Estimated by a model fitted to DFT

hexagonal La2O3 (P-3m1), Mn_i defect and a single Si atom replacing La side by side
functional: ML-predicted HSE06
remark: shallow levels aren't counted
ε(+4/+3) − E_V: 2.19 eV

hexagonal BN, nearest-neighbor pair of phosphorus on the boron site and aluminum on the boron site
functional: estimated HSE06
remark: shallow levels aren't counted
energy of the 0/-1 transition above the valence band top: 4.85 eV

wurtzite AlN, C_Al-O_N complex
functional: ML-estimated HSE06
remark: shallow levels aren't counted
-2/-4 thermodynamic level (from VBM): 5.22 eV

quartz (SiO2) (P3221), nearest-neighbor pair of an extra, interstitial potassium atom and an extra, interstitial copper atom
functional: estimated HSE06
remark: shallow levels aren't counted
ε(0/-2) referenced to the valence band edge: 7.54 eV

4H-SiC, vacancy of Si next to interstitial Mn
functional: ML-predicted HSE06
remark: shallow levels aren't counted
+1/0 level relative to the VBM: 1.04 eV

HfZrO4 (Pc), P at a site normally held by O adjacent to Ti substituting for Zr, an ordered alloy
functional: ML-predicted HSE06
remark: shallow levels aren't counted
-2/-3 thermodynamic level (from VBM): 5.34 eV

anatase TiO2, Zn on Ti's site next to a vacancy of O
functional: ML-HSE06
remark: shallow levels aren't counted
transition level above valence band (+2/0): 1.02 eV

monoclinic HfO2, first-neighbour pair formed by P at a site normally held by Hf and Si on the Hf sublattice
functional: ML-predicted HSE06
remark: shallow levels aren't counted
+2/+1 ionization level above the VBM: 0.61 eV

wurtzite ZnO (P6_3mc), vanadium in an interstitial position complexed with a Zn interstitial
functional: ML-HSE
remark: shallow levels aren't counted
transition level above valence band (+4/+3): 1.19 eV

quartz-type GeO2, substitutional La on the Ge sublattice next to interstitial Na
functional: ML-predicted HSE06
remark: shallow levels aren't counted
(0/-2) level measured from the valence band maximum: 5.47 eV

cuprite Cu2O, nearest-neighbour pair of In substituting for Cu and a single N atom replacing O
functional: ML-estimated HSE06
remark: shallow levels aren't counted
energy of the 0/-1 transition above the valence band top: 1.99 eV

beta-Si3N4, Se_N-V_Si pair
functional: ML-predicted HSE06
remark: shallow levels aren't counted
ε(+2/+1) referenced to the valence band edge: 0.12 eV